Estimates for ideal, clean interfaces

| Formula | Theory | Remark | Result |
|---|---|---|---|
| Sb (0001) bonded to Mo2N (101) | ML-predicted r²SCAN+rVV10 | this method has passed no lab check, and failed one on pairs that react | reversible work per unit area to separate the interface into two free surfaces 1.49 J/m2 |
| P63/mmc VP(10-10) on P6322 SrTa4O11(10-12) | ML-predicted r²SCAN+rVV10 | this method failed a lab check: work of separation | work per unit area to separate the interface into two free surfaces 1.03 J/m2 |
| Fm-3m ZrC(100) on P63/mcm Ti5Si3(10-10) | ML-predicted r²SCAN+rVV10 | - | work per unit area to separate the interface into two free surfaces 3.09 J/m2 |
| Pm-3m LaZn (100) deposited on Cmcm ZrSi2 (021) | ML-predicted r²SCAN+rVV10 | - | work per unit area to separate the interface into two free surfaces 2.59 J/m2 |
| P63/mmc Co (0001) deposited on Fm-3m HfO2 (111) | ML-predicted r²SCAN+rVV10 | this method failed a lab check: work of separation | work per unit area to separate the interface into two free surfaces 1.12 J/m2 |
| R-3c InF3(01-12) on R-3m Ba3As2O8(0001) | ML-predicted r²SCAN+rVV10 | - | work per unit area to separate the interface into two free surfaces 0.37 J/m2 |
| I41/amd YSi2 (101) deposited on Pm-3m Pd3Sn (110) | ML-predicted r²SCAN+rVV10 | - | work per unit area to separate the interface into two free surfaces 3.23 J/m2 |
| Fd-3m ZrW2 (111) deposited on R3m InSe (0001) | ML-predicted r²SCAN+rVV10 | this method failed a lab check: work of separation | work per unit area to separate the interface into two free surfaces 2.25 J/m2 |
| C2/m CuAl (11-2) deposited on C2/m TiO (20-1) | ML-predicted r²SCAN+rVV10 | - | work per unit area to separate the interface into two free surfaces 2.11 J/m2 |
| Fm-3m Pb (100) deposited on P2/c InNbO4 (11-1) | ML-predicted r²SCAN+rVV10 | this method failed a lab check: work of separation | work per unit area to separate the interface into two free surfaces 0.48 J/m2 |
| R-3m NaInSe2 (10-14) deposited on F-43m InP (110) | ML-predicted r²SCAN+rVV10 | - | work per unit area to separate the interface into two free surfaces 0.6 J/m2 |
| I4mm Pb2ZrTiO6 (110) [perovskite (100)] deposited on Pm-3m BaSnO3 (100) | ML-predicted r²SCAN+rVV10 | - | work per unit area to separate the interface into two free surfaces 2.72 J/m2 |
| P63/mmc Na3As (0001) deposited on Fm-3m RbH (100) | ML-predicted r²SCAN+rVV10 | - | work per unit area to separate the interface into two free surfaces 0.4 J/m2 |
| Fm-3m MgSe(100) on Fm-3m CaO(100) | ML-predicted r²SCAN+rVV10 | - | work per unit area to separate the interface into two free surfaces 0.56 J/m2 |
| P21/m Ta2Se3 (10-1) deposited on P42/mmc PtS (101) | ML-predicted r²SCAN+rVV10 | this method failed a lab check: work of separation | work per unit area to separate the interface into two free surfaces 0.56 J/m2 |
| Pm-3m FeRh (100) deposited on Pm-3n W (111) | ML-predicted r²SCAN+rVV10 | - | work per unit area to separate the interface into two free surfaces 5.49 J/m2 |